Machine-learning estimates for materials that may not exist:

We ran ML-DFT-r2SCAN on orthorhombic SmCsGeO<sub>4</sub> (P2<sub>1</sub>2<sub>1</sub>2<sub>1</sub>, No. 19) and found that its formation energy per atom is -2.63 eV per atom.

We ran ML-r²SCAN with hybrid band edges on the a-Nb<sub>2</sub>Si<sub>2</sub>O<sub>9</sub>/4H-SiC insulator-semiconductor interface (remark: a learned potential made the glass; this method failed a lab check) and found that its electron barrier height is 0.47 eV.

When the interface of SrSn<sub>0.75</sub>Ti<sub>0.25</sub>O<sub>3</sub> with KTa<sub>0.5</sub>Nb<sub>0.5</sub>O<sub>3</sub>, (001) orientation, at the in-plane lattice constant of KTaO<sub>3</sub> is calculated with an ML model of a dielectric-dependent hybrid+SOC (remark: this method failed a lab check), the conduction band offset (KTa<sub>0.5</sub>Nb<sub>0.5</sub>O<sub>3</sub> relative to SrSn<sub>0.75</sub>Ti<sub>0.25</sub>O<sub>3</sub>) is -1.69 eV.

When monoclinic CoRb<sub>2</sub>Br<sub>4</sub> (C2/m, No. 12) is calculated with ML-r²SCAN+rVV10, the estimated electronic band gap is 1.81 eV.

We ran ML-DFT-r2SCAN on orthorhombic Zr<sub>6</sub>S (Pnma, No. 62) and found that its plasma frequency ω<sub>p</sub> is 1.83 eV.

When amorphous Se-Ge-B (34 at.% Ge and 10 at.% B, balance Se) is calculated with ML-r²SCAN+rVV10 (remark: a learned potential made the glass), the mass density is 4.34 g/cm^3.

When the (001) surface of Ba3B2N4 (Immm) is calculated with ML-RPBE, the E<sub>ad</sub> of O using RPBE is 0.55 eV.

We ran ML-DFT-HSE06 on triclinic O<sub>12</sub>H<sub>8</sub>CuIN<sub>4</sub> (P-1, No. 2) and found that its estimated electronic band gap is 3.84 eV.

We ran ML-DFT-r2SCAN on a (110) slab of triclinic ordered In<sub>0.5</sub>GaAl<sub>0.5</sub>O<sub>3</sub> (P-1, No. 2) (from the bulk band edges) and found that its ionization potential (IP) is 6.97 eV.

When amorphous Se-Ag-As (24 at.% Ag and 2 at.% As, balance Se) is calculated with ML-r²SCAN with HSE06's shift (remark: a learned potential made the glass; this method failed a lab check), the estimated Tauc-plot optical bandgap is 0.74 eV.

We ran ML-DFT-r2SCAN on a (11-1) slab of monoclinic MoSnHfTe<sub>6</sub> (C2/m, No. 12) and found that its vacuum work function is 5.06 eV.

When Pb(111) on Si-ended W5Si3(110) (W5Si3 structure) is calculated with ML-r²SCAN+rVV10 (remark: this method failed a lab check), the work of separation W<sub>sep</sub> is 1.19 J m-2.